Rough figures, taken from calculations and perturbed at random.

The entry for Be(C)-Ge(C) in diamond (C) records the approximate HSE06 pair binding energy (energy released on pairing) for neutral pair from neutral constituents as 3.59 eV.
At the approximate r2SCAN+rVV10 level, the work per unit area to rigidly separate the interface for an As (0001) contact to 1L-WS2 is 0.24 J m-2.
In the approximate r²SCAN description of the Si/Si0.75Ge0.25(001) heterostructure with Bi replacing an interfacial Ge or Si atom (1.66×10¹⁴ cm⁻²) (remark: the alloy is an ordered stand-in), the E_seg (from bulk Si) is -0.04 eV.
Entry for a Σ11(113) rhodium grain boundary containing interstitial nitrogen at position 1 in a 2-fold supercell: approximate r²SCAN E_seg per defect = -0.65 eV.
Turning to Hf on Al's site next to Hf on Al's site in rhombohedral LaAlO3 (R-3c), the approximate r²SCAN energy of the lowest-lying structure found with net charge +2 and pair distance 5.37 Å, referenced to the closest pair amounts to -0.02 eV.
The E_seg (from bulk Si) obtained with approximate r²SCAN for interfacial F_i in Si0.75Ge0.25/Si(001) (0.84×10¹⁴ cm⁻²) (remark: the alloy is an ordered stand-in) is about -0.02 eV.
Modelling the c-BN (110)/SrZn2As2 (0001) heterointerface with approximate r2SCAN+rVV10 with HSE06 band edges, one finds that the conduction band offset ΔE_c (positive if lower in the substrate) is 1.54 eV.
For N(S)-Se(S) in 2H-MoS2 (remark: N_S–Se_S(-1) has its parts in two layers), the acceptor ionization energy (0/−1) expected from approximate r²SCAN is about -0.11 eV.
We report the approximate r2SCAN (VASP, relaxed) impurity segregation energy from the bulk for the Ga-for-Si substitution in layer 4 of a-Ti0.50(Si,Ge)0.50/Si0.5Ge0.5 interface sample 4 (site 1, NN: 1 Ge + 3 Si) as about -0.28 eV.
Here the impurity segregation energy from the bulk for sample 3 of the Si/amorphous Ti0.50Si0.50 junction with Si replaced by S at site 5 of the film (neighbour shell of 8 Ti and 1 Si) is given by approximate HSE06+SOC as -3.1 eV.
In approximate r²SCAN, the energy barrier for migration within the (0 0 1) plane associated with Zr migration by the vacancy mechanism in YOF (R-3m, rhombohedral, on Y's site, paired with a vacancy of Y, charge -2) (remark: In r2SCAN the search met a form with two or more host atoms on other elements' sites, 3.0 eV under the path's top) is about 2.9 eV.
With the approximate r2SCAN (VASP, relaxed, force limit: 0.01) functional, the electron SBH shift for a-Ti0.33Si0.67/Si (contact sample 1, dopant: P_Si, plane 4, site 1, NN: 4 Si) works out to -0.77 eV.
For reference, the approximate HSE06 metastable transition level ε(0/−1) measured down from the CBM for Ga(Al)-H(i) in 2H-AlN is about 3.05 eV.
With approximate HSE06, the pair binding energy (energy released on pairing) for neutral pair from neutral constituents for Cl(S)-Ta(W) in tungstenite (WS2) (P63/mmc) is about 2.2 eV.
For the 2D heterostructure InOBr/ZnPS3 (remark: this method failed a lab check: barrier for holes), the valence band offset ΔE_v (positive if lower in the top layer) at the approximate r2SCAN+rVV10 with HSE06 band edges level of theory is about 0.53 eV.
